ML estimates for known or invented materials (not calculations):

tetragonal Zn$_5$FeNi$_4$Pd$_5$Au [P4/mmm] | ML-r2SCAN meta-GGA | ρ$_{0λ}$ along the best axis: 12 ×10⁻¹⁶ Ω m²
orthorhombic CaRhBi [Pnma] | ML-r2SCAN meta-GGA | ρ$_{0λ}$ along the best axis: 15 ×10⁻¹⁶ Ω m²
rhombohedral Cs$_2$Fe$_5$Ge$_4$As$_5$ [R3] | ML-r2SCAN meta-GGA | ρ$_{0λ}$ along the best axis: 48 ×10⁻¹⁶ Ω m²
orthorhombic La$_4$NiIr$_3$ [Pmm2] | ML-r2SCAN meta-GGA | ρ$_{0λ}$ along the best axis: 18 ×10⁻¹⁶ Ω m²
orthorhombic Ca$_2$Au$_3$Al$_4$Ge$_2$ [Cmmm] | ML-r2SCAN meta-GGA | ρ$_{0λ}$ along the best axis: 13 ×10⁻¹⁶ Ω m²
LaSc2Si4 [Immm] | ML-r2SCAN meta-GGA | ρ$_{0λ}$ along the best axis: 16 ×10⁻¹⁶ Ω m²
monoclinic AsBa2NbSb [P21/m, monoclinic] | ML-r²SCAN+rVV10 | ρ$_{0λ}$ along the best axis: 29 ×10⁻¹⁶ Ω m²
monoclinic HfCuSe$_4$ [C2/m] | ML-r²SCAN+rVV10 | ρ$_{0λ}$ along the best axis: 14 ×10⁻¹⁶ Ω m²
monoclinic ZrRh$_2$Pd$_8$ [C2/m] | ML-r2SCAN meta-GGA | ρ$_{0λ}$ along the best axis: 12 ×10⁻¹⁶ Ω m²
SnPtAuAl2 [P4/nmm] | ML-r2SCAN meta-GGA | ρ$_{0λ}$ along the best axis: 10 ×10⁻¹⁶ Ω m²
Au2Ru2Ga [Immm] | ML-r2SCAN meta-GGA | ρ$_{0λ}$ along the best axis: 8 ×10⁻¹⁶ Ω m²
orthorhombic Y$_2$Al$_3$Pd$_3$RhO$_6$ [Pnma] | ML-r2SCAN meta-GGA | ρ$_{0λ}$ along the best axis: 24 ×10⁻¹⁶ Ω m²